crystal & functional & remark & φ$_{Bn}$ [eV] \\
\hline
SnO monolayer/AuAl$_{2}$ (111) & ML-r2SCAN+rVV10 with HSE06 band edges & this method failed a lab check & 1.62 \\